PtZn on a ZnSe(110) substrate | ML-r2SCAN | interface energy 1.2 J/m²
Be on a c-BN(110) substrate | ML-r2SCAN | interface energy 3.2 J/m²
RhAs on an InAlAs2(110) substrate | ML-r2SCAN | interface energy 0.7 J/m²
MoN on a H-terminated diamond(111) substrate | ML-r2SCAN | interface energy -2.7 J/m²
TaRh3 on a CdSe(000-1) substrate | ML-r2SCAN | interface energy 1.0 J/m²
LaIr5 on a 3C-SiC(110) substrate | ML-r2SCAN | interface energy 0.9 J/m²
YIn on AlSb(110) | ML-r2SCAN | interface energy -0.3 J/m²
VB2 on In2AsP(001) | ML-r2SCAN | interface energy 1.6 J/m²
CaAu5 on an AlN(000-1) substrate | ML-r2SCAN | interface energy 1.1 J/m²
NiSb on an AlGaAs2(001) substrate | ML-r2SCAN | interface energy 1.0 J/m²
Pt3Sn on an InAlP2(110) substrate | ML-r2SCAN | interface energy 0.0 J/m²
TiSb on ZnO(10-10) | ML-r2SCAN | interface energy -1.7 J/m²
LuSi on a β-Ga2O3(010) substrate | ML-r2SCAN | interface energy -2.3 J/m²
Sc3Si5 on a diamond(111) substrate | ML-r2SCAN | interface energy 2.7 J/m²
Dy on an InAs(001) substrate | ML-r2SCAN | interface energy -3.3 J/m²
Hf5Ga3 on a GaAs(001) substrate | ML-r2SCAN | interface energy 0.1 J/m²
VPt on a ZnSe(001) substrate | ML-r2SCAN | interface energy 1.2 J/m²
Y3Au2 on a 4H-SiC(0001) substrate | ML-r2SCAN | interface energy 1.3 J/m²
Sc2Sb on 6H-SiC(0001) | ML-r2SCAN | interface energy 1.3 J/m²
ScB2 on a CdZnTe2(110) substrate | ML-r2SCAN | interface energy 1.1 J/m²
Y2In on a GaN(000-1) substrate | ML-r2SCAN | interface energy -0.3 J/m²
HfIr3 on a β-Ga2O3(100) substrate | ML-r2SCAN | interface energy 0.5 J/m²
MgLa on an InGaAs2(110) substrate | ML-r2SCAN | interface energy -2.3 J/m²
LaZn4 on InGaP2(001) | ML-r2SCAN | interface energy -0.5 J/m²
MgIn on a c-BN(001) substrate | ML-r2SCAN | interface energy 3.6 J/m²
TiGe2 on AlGaAs2(110) | ML-r2SCAN | interface energy 1.0 J/m²
ScRu on GaN(10-10) | ML-r2SCAN | interface energy 0.2 J/m²
Y3Au2 on an α-Ga2O3(0001) substrate | ML-r2SCAN | interface energy -5.4 J/m²
HfRu on InP(001) | ML-r2SCAN | interface energy 0.6 J/m²
ErSi on diamond(110) | ML-r2SCAN | interface energy 3.8 J/m²
W2B on AlGaN2(10-10) | ML-r2SCAN | interface energy 2.6 J/m²
MoNi3 on a 6H-SiC(0001) substrate | ML-r2SCAN | interface energy 1.4 J/m²